Surrogate-model predictions

According to ML-estimated HSE06, substitutional Si on the B site adjacent to Sc substituting for B in zinc-blende BAs has a binding energy (positive if they attract) (Sc_B(0) + Si_B(+1) → Sc_B–Si_B(+1)) of 0.02 eV.
According to estimated HSE06, substitutional Au on the C sublattice paired with an O_C substitution in 4H-SiC (remark: shallow levels aren't counted) has a position of the 0/-1 level above the VBM of 2.1 eV.
At the ML-estimated HSE06 level, an extra Fe atom between lattice sites paired with a single H interstitial at nearest-neighbour distance in c-Si shows a complex binding energy, Fe_i(0) + H_i(+1) → Fe_i–H_i(+1) of 0.71 eV.
According to surrogate HSE06, a nearest-neighbor pair of an extra, interstitial O atom and In on the Ga site in zinc-blende GaAs [F-43m] has an energy lowering upon pairing, In_Ga(0) + O_i(0) → In_Ga–O_i(0) of -0.05 eV.
At the surrogate HSE06 level, Mn occupying one Al site and the O vacancy side by side in α-Al2O3 (remark: shallow levels aren't counted) shows a E(+3/+2) − E_VBM of 1.13 eV.
At the ML-predicted HSE06 level, Si on Ga's site next to W on Ga's site in β-Ga2O3 shows a binding energy with the Fermi level at mid-gap of -0.6 eV.
According to estimated HSE06, B at a site normally held by Zr next to Be on the Zr sublattice in m-ZrO2 (remark: shallow levels aren't counted) has a thermodynamic +1/0 level above the valence band of 0.81 eV.
At the estimated HSE06 level, Li on Hf's site next to Y on Hf's site in baddeleyite-type HfO2 shows a binding energy (attraction positive) for Li_Hf(-1) + Y_Hf(-1) → Li_Hf–Y_Hf(-2) of 0.31 eV.